## 1L-MoSe2 supported on MoSi2(110)
ML-r²SCAN+rVV10 results
unrelaxed W_sep: 0.78 J/m2